Estimates, from a fitted model

Columns: ML-estimated lattice parameter a [Å]; ML-estimated modulus of rigidity [GPa]; ML-estimated bulk modulus K [gigapascals]; ML-estimated formation enthalpy [eV atom⁻¹]; ML-estimated volume per atom [Å³]
Bi3 Rh4 Sn13 (No. 223): 7.9 36.4 90 -0.29 23.3
Si6As (R-3m): 6.5 58 80 -0.06 20.2
Ba1 Fe4 Ir12 (No. 204): 7.8 102 230 -0.13 15.14
Ga1 Ho1 V1 (No. 189): 5.75 52 90 -0.43 19.62
Be1 Bi1 O1 S1 (No. 129): 4.03 34.5 71 -1.36 16.69
TbNi4Pt (P6/mmm): 4.90 74 160 -0.44 14.28
Ag6 O8 S1 Zr1 (No. 141): 7.6 22.7 90 -1.21 14.19
Au1 Cu1 Pd1 Se1 (No. 225): 6.10 22.8 110 -0.16 16.60
Dy1 In1 Ni1 (No. 189): 7.4 35.5 90 -0.55 20.0
ZrFeNiSn (F-43m): 6.5 61 140 -0.45 15.47
Ta4Se9Cl8 (I4mm): 8.7 15.7 31 -1.02 24.3
As5 Cu6 Sr2 (No. 139): 4.14 33.9 69 -0.44 17.80
Ni11 Rh2 (No. 217): 4.42 82 200 -0.02 11.46
Si0.08Bi0.92 (R-3m): 7.5 11.9 35 0.02 32.7
Ba3Eu4O9 (R3): 6.5 44.5 100 -3.28 17.43
NbPbS2 (P-6m2): 3.41 26.1 70 -1.01 21.5
Al1 Ca1 F1 Ge1 (No. 156): 3.93 35.1 64 -1.78 18.58
Cr$_{0.22}$Ga$_{1.78}$O$_3$ (No. 167): 5.57 89 210 -2.24 10.16
K2ZnV2O7 (P42/mnm): 8.0 16.6 35 -2.33 16.37
Tm$_{0.7}$Ho$_{0.3}$ (No. 194): 4.03 28.2 44 -0.10 30.4
Sr$_{0.2}$Ba$_{0.8}$LaFeCuO$_{5.49}$ (No. 123): 3.93 67 120 -2.39 12.62
Ag2 Nb3 Se6 Te1 (No. 189): 6.20 29.8 68 -0.69 21.6
PtSi1.6O0.4 (P6222): 6.24 65 170 -0.80 14.81
BiOBr0.57I0.43 (P4/nmm): 3.99 21.6 41 -1.11 22.5